Estimated by a model fitted to DFT

Calculations on a single F interstitial paired with the Mg_Hf substitutional defect at nearest-neighbour distance in Hf0.5Zr0.5O2 in hafnia's polar orthorhombic form, with Hf and Zr in alternate (001) planes with ML-estimated HSE06 yield an energy released by the reaction Mg_Hf(-1) + F_i(0) → Mg_Hf–F_i(-1) of 1.39 eV.

With ML-predicted HSE06, we obtain for substitutional P on the Hf sublattice next to W replacing a Hf atom in polar orthorhombic HfO2 a binding energy (positive if they attract) (P_Hf(-1) + W_Hf(-2) → P_Hf–W_Hf(-3)) of 0.43 eV.

Calculations on the S vacancy adjacent to Si substituting for S in bulk 2H-WS2 with surrogate HSE06 yield a binding energy with pair and constituents neutral of 0.62 eV.

With ML-HSE06, we obtain for Ga on Si's site next to In on Si's site in β-Si3N4 a binding energy (positive if they attract) (Fermi level at the valence band's top) of 0.34 eV.

Calculations on interstitial Cu next to interstitial F in 4H-SiC in P63mc with ML-estimated HSE06 yield a complex binding energy with E_F at mid-gap of 0.92 eV.

With surrogate HSE06, we obtain for the 1NN complex of Be on the In sublattice with a single Te atom replacing O in bixbyite In2O3 an energy released by the reaction Be_In(+1) + Te_O(+4) → Be_In–Te_O(+5) of 4.09 eV.

With ML-predicted HSE06, we obtain for Sn in place of one Sc atom paired with an extra, interstitial Cu atom in bixbyite Sc2O3 a Fermi-level-dependent binding energy at mid-gap of -0.14 eV.

Calculations on the 1NN complex of substitutional B on the C site with a vacant C site in diamond with estimated HSE06 yield a binding energy associated with B_C(-1) + v_C(+1) → B_C–v_C(0) of 3.13 eV.

With estimated HSE06, we obtain for Fe on Zr's site next to Mg on Zr's site in m-ZrO2 a binding energy of the complex formed via Fe_Zr(-1) + Mg_Zr(0) → Fe_Zr–Mg_Zr(-1) of 0.67 eV.

Calculations on Cu substituting for Ti next to the O vacancy in anatase (TiO2) with surrogate HSE06 yield a charge-conserving binding energy for Cu_Ti(0) + v_O(+2) → Cu_Ti–v_O(+2) of 0.67 eV.

Calculations on the silicon vacancy paired with a nickel atom at an interstitial site in silicon with ML-HSE06 yield a neutral binding energy of 1.33 eV.

With ML-HSE06, we obtain for B on the Si sublattice in the first coordination shell of the F-on-N substitution in orthorhombic Si2N2O a defect-pair binding energy for B_Si(-1) + F_N(-2) → B_Si–F_N(-3) of -1.61 eV.

Calculations on a Se_O substitution paired with a Li_i interstitial in α-quartz SiO2 with ML-estimated HSE06 yield a fixed-charge binding energy for Se_O(0) + Li_i(-1) → Se_O–Li_i(-1) of 1.12 eV.

Calculations on the Ti_B-C_i pair in cubic BAs in F-43m with surrogate HSE06 yield an association energy for Ti_B(+1) + C_i(0) → Ti_B–C_i(+1) of 0.58 eV.

Calculations on a single Ti atom replacing Ge with interstitial Co as its nearest neighbour in diamond-cubic Ge in Fd-3m with ML-estimated HSE06 yield a charge-conserving binding energy for Ti_Ge(0) + Co_i(+1) → Ti_Ge–Co_i(+1) of 0.23 eV.

With ML-HSE06, we obtain for a missing oxygen atom next to a lithium interstitial in wurtzite ZnO a binding energy (positive if they attract) (v_O(+2) + Li_i(+1) → v_O–Li_i(+3)) of -0.88 eV.

With surrogate HSE06, we obtain for the 1NN complex of B at a site normally held by Sn with Cu substituting for Sn in rutile SnO2 a defect-pair binding energy for B_Sn(-1) + Cu_Sn(-2) → B_Sn–Cu_Sn(-3) of -0.1 eV.

With estimated HSE06, we obtain for one Ga atom in place of a host Be atom and Ta occupying one Be site on neighbouring sites in alpha-BeO a binding energy (attraction positive) for Ga_Be(-1) + Ta_Be(-2) → Ga_Be–Ta_Be(-3) of 0.65 eV.

With estimated HSE06, we obtain for P on the Al site paired with Y on the Al site in α-Al2O3 an energy lowering upon pairing, P_Al(0) + Y_Al(0) → P_Al–Y_Al(0) of 0.47 eV.

Calculations on substitutional La on the Ga site as a nearest neighbour of the As-on-Ga substitution in zinc-blende GaAs with surrogate HSE06 yield a binding energy (positive if they attract) (As_Ga(+2) + La_Ga(0) → As_Ga–La_Ga(+2)) of 0.2 eV.

With surrogate HSE06, we obtain for the first-neighbour pair formed by the As_O substitutional defect and a vacancy left by a missing O atom in β-Ga2O3 in C2/m a complex binding energy for total charge +7 of -2.2 eV.

Calculations on a nearest-neighbor pair of Ta replacing an In atom and an Al_In substitution in zinc-blende InP with surrogate HSE06 yield an energy released by the reaction Al_In(0) + Ta_In(+2) → Al_In–Ta_In(+2) of -0.05 eV.

Calculations on Be on Ga's site next to Mg on Ga's site in zinc-blende GaP with ML-predicted HSE06 yield an energy gain upon Be_Ga(-1) + Mg_Ga(-1) → Be_Ga–Mg_Ga(-2) of -0.32 eV.